Learned estimates of DFT results (not calculations).

Crystal & Space group & Theory & Remark & Estimated Eg [eV] \\
\hline
C8H5BrN2O6 & P-1 & ML-HSE06 & - & 3.33 \\
Pt2SnO6 & Pnnm & ML-HSE06 & - & 2.19 \\
α-Zr2N2S & - & ML-GW (G0W0@r²SCAN) & - & 1.62 \\
ScV3O6 & P6322 & ML-HSE06 & - & 2.26 \\
La7Ag14PtAu14 & P3m1 & ML-HSE06 & - & 0.00 \\
CaMnAsF & P4/nmm & ML-HSE06 & - & 1.70 \\
double perovskite barium zinc tungstate & - & ML-HSE06 & - & 4.53 \\
Tm(SeO3)F & P21/c & ML-HSE06 & 4f levels left out & 5.92 \\
Ca2Tl3In9Te20 & C2 & ML-HSE06 & - & 1.33 \\
CuGaO & P-3 & ML-HSE06 & - & 0.00 \\
AlSiAsRuPt9 & P-4 & ML-HSE06 & - & 0.00 \\
KAgScBr6 & C2 & ML-HSE06 & - & 1.24 \\